Surrogate-model predictions

| Crystal | Method | Remark | Work of separation [J/m²] |
|---|---|---|---|
| TiSi2(111) (Fddd)/YGe3(010) (Cmcm) stack | surrogate r2SCAN+rVV10 | - | 2.3 |
| Hf5Ge3(10-10) (P63/mcm)/SrBi2Ta2O9(100) (Cmc21) stack | surrogate r2SCAN+rVV10 | this method failed a lab check: work of separation | 4.1 |
| Ta2C(01-11) (P-3m1)/Ni(111) (Fm-3m) stack | surrogate r2SCAN+rVV10 | - | 4.3 |
| NbN(10-10) (P-6m2)/Cu2O(110) (Pn-3m) stack | surrogate r2SCAN+rVV10 | this method failed a lab check: work of separation | 1.4 |
| MoC(10-10) (P-6m2)/YCuS2(001) (Pnma) stack | surrogate r2SCAN+rVV10 | this method failed a lab check: work of separation | 0.9 |
| P21/c Pd7Se2(001) on P213 ZrOS(110) | surrogate r2SCAN+rVV10 | this method failed a lab check: work of separation | 1.5 |
| LaMg(110) (Pm-3m)/Ni3Sn4(20-1) (C2/m) stack | surrogate r2SCAN+rVV10 | - | 2.3 |
| LuS(100) (Fm-3m)/TiAl3(101) (I4/mmm) stack | surrogate r2SCAN+rVV10 | - | 1.6 |